Approximate values: calculated results with some random noise added.

The approximate HSE06 hybrid DFT functional places the Eb (energy released on pairing) for (Be_C-Ge_C)^{-1} formed from Be_C^{-1} + Ge_C^{0} for Be on C's site next to Ge on C's site in C (Fd-3m) at 1.0 eV.
The entry for N on O's site next to N on O's site in HfZrO4 (Pc, an ordered alloy) records the approximate PBE0 Eb (energy released on pairing) for (N_O-N_O)^{-2} formed from N_O^{-1} + N_O^{-1} as 0.17 eV.
Question: For the (Si_Hf–V_O) defect complex in HfSiO4 (I4_1/amd), what is the Eb (energy released on pairing) for Fermi level in the middle of the gap in approximate HSE06 hybrid DFT? Answer: about 1.4 eV.
The approximate HSE06 hybrid DFT result for the Eb (energy released on pairing) for (Lu_Hf-Nb_Hf)^{-1} formed from Lu_Hf^{-1} + Nb_Hf^{0} of the (Lu_Hf–Nb_Hf) defect complex in m-HfO2 is 0.4 eV.
Method: approximate HSE06 hybrid DFT; property: Eb (energy released on pairing) for (S_Si-Sn_Si)^{0} formed from S_Si^{0} + Sn_Si^{0}; structure: S on Si's site next to Sn on Si's site in diamond cubic Si (Fd-3m); value: about 0.27 eV.
The approximate HSE06 hybrid DFT functional places the Eb (energy released on pairing) for (In_Hf-N_O)^{+1} formed from In_Hf^{-1} + N_O^{+2} for the (In_Hf–N_O) defect complex in m-HfO2 at 1.40 eV.
Method: approximate HSE06 hybrid DFT; property: Eb (energy released on pairing) for (N_O-P_Si)^{0} formed from N_O^{-1} + P_Si^{+1}; structure: N on O's site next to P on Si's site in ZrSiO4 (I41/amd); value: 1.47 eV.
Q: What is the approximate HSE06 hybrid DFT Eb (energy released on pairing) for Fermi level in the middle of the gap for Mg on Ga's site next to S on P's site in zinc-blende GaP (F-43m)? A: 0.5 eV.
For reference, the approximate HSE06 hybrid DFT Eb (energy released on pairing) for (Mo_W-V_W)^{-3} formed from Mo_W^{0} + V_W^{-3} for the (Mo_W–V_W) defect complex in 2H-WS2 (remark: Mo_W–v_W(-3) may not be converged; v_W(-3) may not be converged) is -0.14 eV.
The Eb (energy released on pairing) for (Cl_O-Sr_Zr)^{+4} formed from Cl_O^{+3} + Sr_Zr^{0} + h⁺ for Cl on O's site next to Sr on Zr's site in monoclinic ZrO2 (P21/c) (remark: the host may rearrange around Cl_O(+3); the host may rearrange around Sr_Zr(0)), according to approximate HSE06 hybrid DFT, is about 1.1 eV.
The entry for O on P's site next to O on P's site in zinc-blende InP (F-43m) records the approximate HSE06 hybrid DFT Eb (energy released on pairing) for (O_P-O_P)^{0} formed from O_P^{0} + O_P^{0} as about 1.06 eV.
For the Eb (energy released on pairing) for (La_Zr-La_Zr)^{-2} formed from La_Zr^{-1} + La_Zr^{-1} for the (La_Zr–La_Zr) defect complex in baddeleyite (ZrO2), the approximate PBE0 value is -0.50 eV.
Within the approximate HSE06 hybrid DFT approximation, the Eb (energy released on pairing) for (Ga_Al-V_O)^{-2} formed from Ga_Al^{0} + V_O^{-1} + e⁻ for the (Ga_Al–V_O) defect complex in theta-Al2O3 takes the value about 1.3 eV.
Based on approximate HSE06 hybrid DFT, the Eb (energy released on pairing) for Fermi level at the valence band maximum for the (O_S–O_S) defect complex in 2H-MoS2 (P6_3/mmc) is estimated at 0.29 eV.
